Estimates for ideal, clean interfaces

{"compound": "orthorhombic TlF(100)/hexagonal AlN(10-10)", "method": "ML-r²SCAN+rVV10", "W_sep [J/m²]": 0.6}